| Formula | Symmetry | System | Method | Remark | Result |
|---|---|---|---|---|---|
| In0.3125Ga0.6875As0.375Sb0.625/AlAsSb (Sb content 87.5%) interface, coherently strained to (110)-oriented GaSb | - | - | ML-HSE06 with spin–orbit coupling | this method failed a lab check | CBM of the second layer relative to the first layer 0.93 eV |
| Al1 In3 N4 | P-43m | interstitial hydrogen atom, growth conditions most conducive to defect formation | ML-r²SCAN with HSE06 band edges | further charges may be stable | formation energy with the Fermi level at midgap 0.28 eV |
| Cs1 Mn6 S12 Se1 Tl2 V4 | P-1 | - | ML-r²SCAN+rVV10 | - | compression modulus 29.5 GPa |
| BaPd (010) [Cmcm]/GeF2 (011) [P212121] Schottky contact | - | - | ML-r²SCAN+rVV10 with HSE06 band edges | this method failed a lab check | n-type barrier height 1.59 eV |
| Al2Ge3C2 | Imma | - | ML-r2SCAN | - | estimated electronic band gap 0.00 eV |
| TaSi2 (10-10) [P6422]/C (100) [Fd-3m] Schottky contact | - | - | ML-r²SCAN+rVV10 with HSE06 band edges | this method failed a lab check | n-type barrier height 4.27 eV |
| amorphous 76TiO2·24PbO | - | - | ML-r²SCAN+rVV10 | a learned potential made the glass | modulus of elasticity in tension 84 GPa |
| Al5As2PSe3 | Pc | interstitial P | ML-HSE06 | further charges may be stable | E(+/0) - E_VBM 1.02 eV |
| CaMoTeO5F2 | P21/c | La on Ca's site | ML-HSE06 | further charges may be stable | E(+/0) - E_VBM 3.23 eV |
| Hg1 Na1 Pb4 Pd3 | P6/mmm | - | ML-r2SCAN | - | formation energy per atom -0.22 eV per atom |
| As2 Rb2 Sn1 | Ibam | - | ML-r²SCAN+rVV10 | - | lattice contribution to the thermal conductivity at room temperature (directional average, single isotope per element, r2SCAN + BTE) 0.86 W/m-K |
| AuSn on top of diamond (001) | - | - | ML-r²SCAN with HSE06 band edges | this method failed a lab check | n-type barrier height 4.53 eV |
| Bi1 Lu1 O3 | R3c | migration of the oxygen vacancy, ion charge: -2, path: the easiest | ML-r²SCAN on a learned potential's paths | - | barrier height for migration 0.55 eV |
| Zr impurity in Ta at T = 600 K | - | - | ML-r2SCAN | - | segregation free energy at grain boundaries (ΔF_seg) -0.53 eV |
| Cd3Se2S | Cc | F on Se's site | an ML model of the study of a defect (r²SCAN+rVV10, against HSE06's band edges) | further charges may be stable | mid-gap defect formation energy in the most favourable chemical-potential limit 0.66 eV |
| Mo1 O16 Sn3 Ti4 | C2/m | - | ML-r2SCAN | without LO-TO splitting | maximum zone-center phonon frequency (no LO-TO splitting) 792 cm-1 |
| LiNbO3 (11−20) (lithium niobate structure)–Cu (001) interface | - | - | ML-r²SCAN+rVV10 with HSE06 band edges | - | n-type barrier height 0.78 eV |
| amorphous 88.3SiO2·10.1Ta2O5·1.7Y2O3 | - | - | an ML model of a learned potential | - | density (d) 3.14 g/cc |
| Cu3 Sc1 Se3 | C2/m | neutral scandium vacancy defect, in the scandium-rich limit | ML-r²SCAN+rVV10 | - | ΔEf 4.82 eV |
| Hg3MgS4 | I-42m | Mg on Hg's site, in the growth that favours it most | ML-r²SCAN+rVV10 with HSE06 band edges | further charges may be stable | formation energy with the Fermi level at midgap -0.06 eV |
| Ga7Nb8BO32 | Cm | (20-1) surface, from the bulk band edges | ML-HSE06 | - | ionization energy 8.74 eV |
| gold | - | dilute Mn solute | ML-r2SCAN | - | impurity solution energy relative to its pure element -0.88 eV |
| amorphous 69.3SiO2-24.2Y2O3-6.5B2O3 (mol%) | - | - | ML-r²SCAN+rVV10 | a learned potential made the glass | modulus of elasticity in tension 81 GPa |
| As2 C12 Cs1 Hg2 N12 Rb3 | P-421m | - | ML-r²SCAN and HSE06 | - | total (electronic + ionic) dielectric constant 5.22 |
| amorphous 64.9SiO2-30.4Sc2O3-4.7La2O3 (mol%) | - | - | ML-r2SCAN | a learned potential made the glass | estimated electronic band gap taking tail states into account 4.32 eV |
| Al2VO4 | Imma | - | ML-HSE06 | - | estimated electronic band gap 2.37 eV |
| Pt2Si (112) (ThH2 structure)–Mo (110) interface | - | - | ML-r²SCAN+rVV10 | this method failed a lab check | reversible work per unit area to separate the interface into two free surfaces 4.24 J m-2 |
| amorphous In8Ge9Se83 | - | - | ML-r²SCAN with HSE06's shift | a learned potential made the glass; this method failed a lab check | estimated Tauc gap 1.45 eV |
| CaCe0.25Ti0.75O3/K0.5Ag0.5Ta0.5Nb0.5O3 interface, coherently strained to (001)-oriented PbHf0.25Ti0.75O3 | - | - | an ML model of a dielectric-dependent hybrid with spin–orbit coupling | this method failed a lab check | CBM of the second layer relative to the first layer -0.52 eV |
| amorphous Si0.62B0.17P0.11Al0.1O1.041N0.586 | - | - | ML-r2SCAN | a learned potential made the glass | low-frequency dielectric constant 5.41 |
| Ag1 La1 O2 | R-3m | (10-17) slab | ML-r2SCAN | - | ionization energy 4.54 eV |
| InAs/InGaSb (In content 43.75%) interface, coherently strained to (001)-oriented GaSb | - | - | ML-HSE06 with spin–orbit coupling | this method failed a lab check | CBM of the second layer relative to the first layer 0.79 eV |